{"compound": "ZnPa₂O₆", "space_group": "P-31m", "system": "(2-1-11) surface plane", "method": "ML-r2SCAN", "valence band maximum below the vacuum level [eV]": 6.80}
{"compound": "SrSn₂S₃", "space_group": "P2₁/c", "system": "(10-2) surface plane", "method": "ML-r2SCAN+rVV10", "valence band maximum below the vacuum level [eV]": 4.45}